Output of a DFT surrogate for possibly hypothetical materials (not calculations)

compound; space group; system; functional; surface energy per unit area [J m⁻²]
Cr5(AsS4)4; P-1; (11-1) surface; ML-r²SCAN+U+rVV10; 0.39
Ti11NbGa2Si2Sb6As2 (111); P1; -; ML-DFT-r2SCAN; 1.30